Machine-learning estimates, not calculations

{"compound": "Hf0.5Zr0.5O2 in hafnia's polar orthorhombic form, with Hf and Zr in alternate (001) planes", "system": "P_Hf-Sr_Hf complex", "method": "estimated HSE06", "fixed-charge binding energy (q = -1) [eV]": 1.02}
{"compound": "α-Al2O3", "system": "Ca on Al's site next to F on O's site", "method": "ML-predicted HSE06", "binding energy of the complex formed via Ca_Al(-1) + F_O(+1) → Ca_Al–F_O(0) [eV]": 0.96}
{"compound": "silicon", "system": "substitutional Be on the Si site paired with the P_Si substitutional defect at nearest-neighbour distance", "method": "surrogate HSE06", "binding energy for E_F pinned at the conduction band's bottom [eV]": 1.13}
{"compound": "zinc-blende SiGe", "space_group": "F-43m", "system": "nearest-neighbour pair of Ta substituting for Ge and a single P atom replacing Si, an ordered alloy", "method": "surrogate HSE06", "equilibrium binding energy at the valence band's top [eV]": -0.24}
{"compound": "zinc-blende GaAs", "system": "Sn atom occupying a Ga site paired with an extra, interstitial Li atom", "method": "ML-predicted HSE06", "binding energy of the pair in charge state +2 [eV]": -0.32}
{"compound": "zinc-blende GaP", "system": "complex of the Fe interstitial and a single H interstitial at nearest-neighbour separation", "method": "ML-predicted HSE06", "binding energy of the pair in charge state +2 [eV]": -0.26}
{"compound": "rutile GeO2", "space_group": "P42/mnm", "system": "Sb substituting for Ge paired with W substituting for Ge", "method": "ML-predicted HSE06", "defect-pair binding energy for Sb_Ge(+1) + W_Ge(+2) → Sb_Ge–W_Ge(+3) [eV]": -0.66}
{"compound": "wurtzite ZnO", "space_group": "P63mc", "system": "As at a site normally held by Zn adjacent to Si occupying one Zn site", "method": "ML-estimated HSE06", "charge-neutral pair binding energy [eV]": -0.82}
{"compound": "wurtzite GaN", "system": "beryllium substituting for gallium paired with hafnium substituting for gallium", "method": "surrogate HSE06", "complex binding energy with E_F at mid-gap [eV]": 0.59}
{"compound": "baddeleyite-type HfO2", "system": "one Na atom in an interstitial position directly beside Li at an interstitial site", "method": "surrogate HSE06", "Fermi-level-dependent binding energy at the host's own trapped hole's level [eV]": -0.07}
{"compound": "α-quartz SiO2", "system": "complex of interstitial N and B on the Si sublattice at nearest-neighbour separation", "method": "surrogate HSE06", "complex binding energy, B_Si(-1) + N_i(+1) → B_Si–N_i(0) [eV]": 2.75}
{"compound": "bixbyite Sc2O3", "system": "F on O's site next to Mo on Sc's site", "method": "ML-HSE06", "pair binding energy (F_O(+1) + Mo_Sc(0) → F_O–Mo_Sc(+1)) [eV]": 0.17}
{"compound": "anatase TiO2", "system": "Nb on Ti's site next to Ni on Ti's site", "method": "ML-HSE06", "charge-conserving binding energy for Nb_Ti(+1) + Ni_Ti(0) → Nb_Ti–Ni_Ti(+1) [eV]": 0.06}
{"compound": "monoclinic ZrO2", "space_group": "P21/c", "system": "complex of Be replacing a Zr atom and a F_O substitution", "method": "ML-predicted HSE06", "fixed-charge binding energy for Be_Zr(+1) + F_O(+1) → Be_Zr–F_O(+2) [eV]": 0.33}
{"compound": "zinc-blende BAs", "system": "Cd on the B site next to substitutional Nb on the B sublattice", "method": "ML-HSE06", "complex binding energy for total charge 0 [eV]": 0.53}
{"compound": "4H-SiC", "system": "S in place of one Si atom next to Sn in place of one C atom", "method": "surrogate HSE06", "fixed-charge binding energy (q = 0) [eV]": 1.26}